Estimates for ideal, clean interfaces

Task: estimate the ML-predicted r2SCAN+rVV10 result for the Y2Si2O7(111) (thortveitite type)/CuPd(110) interface (remark: this method failed a lab check: a work of adhesion's change between two substrates).
Answer: work of separation (WoS) 0.9 J/m2

Q: What does ML-predicted r2SCAN+rVV10 give for P-62m TaN(10-10) on C2/m Ga2O3(100) (remark: this method failed a lab check: work of separation)?
A: The work of interfacial separation is 2.29 J/m2.

Q: What does ML-predicted r2SCAN+rVV10 give for the La(110) (Fm-3m)/TiRu(110) (Pm-3m) interface?
A: The work of interfacial separation is 2.86 J/m2.

Q: What does ML-predicted r2SCAN+rVV10 give for the YNi2(111) (Fd-3m)/Mg2Si(111) (Fm-3m) interface (remark: this method failed a lab check: work of separation)?
A: The work of interfacial separation is 2.64 J/m2.

Task: estimate the ML-predicted r2SCAN+rVV10 result for the SrGa4(101) (I4/mmm)/PdAs2(111) (Pa-3) interface.
Answer: work of interfacial separation 2.04 J/m2

Task: estimate the ML-predicted r2SCAN+rVV10 result for the Mo2B(001) (I4/mcm)/Fe4N(100) (Pm-3m) interface.
Answer: work of interfacial separation 6.51 J/m2

Q: What does ML-predicted r2SCAN+rVV10 give for R-3m PdCoO2(0001) on Imm2 Cu2GeTe3(101)?
A: The work of interfacial separation is 2.8 J/m2.

Task: estimate the ML-predicted r2SCAN+rVV10 result for the LiTl(100) (Pm-3m)/PdGe(111) (Pnma) interface.
Answer: work of interfacial separation 2.02 J/m2

Task: estimate the ML-predicted r2SCAN+rVV10 result for the Ca4P2O(101) (I4/mmm)/BeF2(10-10) (P3121) interface.
Answer: work of interfacial separation 1.13 J/m2

Task: estimate the ML-predicted r2SCAN+rVV10 result for the ZrSi2(010) (Cmcm)/Hf(0001) (P63/mmc) interface.
Answer: work of interfacial separation 4.61 J/m2

Q: What does ML-predicted r2SCAN+rVV10 give for the GaN(10−10) (wurtzite type)/Li(110) interface (remark: this method failed its lab check)?
A: The work of separation (WoS) is 1.83 J/m2.

Task: estimate the ML-predicted r2SCAN+rVV10 result for Fm-3m Co(111) on Pm-3m TmIn3(100).
Answer: work of interfacial separation 2.72 J/m2